Estimates, from a fitted model

For each compound: ML-estimated a-axis lattice constant [Å]; ML-estimated heat conductivity [W/(m K)]; ML-estimated ΔH_f [eV/at.]
Tb8.5Dy1.5RuAl3 (P6_3/mmc): 9.2 1.18 -0.34
GaPd5Se (P4/mmm): 3.97 20.1 -0.41
KAgTe (P63/mmc): 4.74 1.20 -0.70
EuGe2Ru2 (I4/mmm): 4.17 13.3 -0.62
MgDy2Pd2 (P4/mbm): 7.6 15.6 -0.78
Cu2FeF6 (P42/mnm): 5.00 3.00 -2.1
BaGe2Ir2 (I4/mmm): 4.26 19.9 -0.65
Eu3Co5O12 (Ia-3d): 11.8 5.9 -2.2
EuOs2Zn20 (Fd-3m): 13.0 13.5 -0.16
C2KMn (P4_2/mmc): 4.51 9.0 0.12
Ca0.9988Eu0.0013H0.38F1.62 (Fm-3m): 5.68 6.0 -3.6
Na0.98Fe0.02 (Im-3m): 5.66 100 0.04
Cu2MgN2O2Sr2 (I4/mmm): 3.88 3.02 -1.4
CuIK4O15V5 (P4): 10.3 1.53 -2.2
MnNi1.56Pd0.44Sb (Fm-3m): 6.4 18.4 -0.33
AsCrPdSe6 (P4_2nm): 6.3 2.18 -0.33
Mg3BeGa8O16 (P63mc): 5.47 8.2 -2.5
TiZn0.62Ga2.38 (Pm-3m): 4.48 35.7 -0.40
FeI3 (P63/mcm): 6.8 1.00 -0.30
Ba0.4La0.6Si6 (Pm-3m): 9.0 14.3 -0.20
Au2HoPb (Fm-3m): 7.0 22.4 -0.66
Al2Au0.71Pt0.29 (Fm-3m): 6.27 84 -0.55
Zr0.97Y0.03Ni2 (Fd-3m): 7.2 11.9 -0.44
Ho2Mo6Se6 (P6_3/m): 9.5 5.2 -0.9
Gd3In0.29Al0.71N (Pm-3m): 5.07 6.7 -1.0
I6MoSr (R-3): 9.4 0.65 -0.8
Cl3N10P4Rb13 (Fm-3m): 10.1 0.90 -0.9
Gd0.88Yb0.1Er0.018Ho0.002VO4 (I4_1/amd): 7.3 7.2 -3.2
LaGa1.1Si0.9 (I41/amd): 4.27 4.31 -0.71
InZr2 (I4/mcm): 6.22 15.0 -0.39
silver hexafluorophosphate (AgPF6) (P-4c2): 5.71 0.81 -2.4
AsBeCaF (P4/nmm): 3.89 5.1 -2.0